Estimated by a model fitted to DFT

Compound; Functional; Remark; Work of separation [J/m²]
ScPtSb (110)/Bi₂In₄S₉ (001) junction; ML-r2SCAN+rVV10; -; 1.3
Fd-3m LiZn(100) on Fd-3m YNi2(111); ML-r2SCAN+rVV10; -; 2.2
Fd-3m C(111) on Fddd Ag2SO4(001); ML-r2SCAN+rVV10; -; 1.5
Cmcm ScGe(001) on P-4m2 Si3Ge(112) [diamond structure (110)]; ML-r2SCAN+rVV10; this method failed a lab check: work of separation; 2
F-43m InAs(100) on Fm-3m MnO(100); ML-r2SCAN+rVV10; -; 0.9
platinum ditelluride (0001)/cubic cadmium sulfide (111)A junction; ML-r2SCAN+rVV10; this method failed a lab check: work of separation; 0.4
tantalum (110)/TmIn₃ (111) junction; ML-r2SCAN+rVV10; -; 3.1
lithium oxide (111)/Na₂HgO₂ (110) junction; ML-r2SCAN+rVV10; -; 0.5
rhodium (111)/Sb₂Te (0001) junction; ML-r2SCAN+rVV10; -; 2
NbRu (101)/Co₂MnSi (111) junction; ML-r2SCAN+rVV10; -; 4.5
Pd₄Se (100)/CsS (101) junction; ML-r2SCAN+rVV10; this method failed a lab check: work of separation; 1.3
lithium (100)/YGe (010) junction; ML-r2SCAN+rVV10; -; 1.5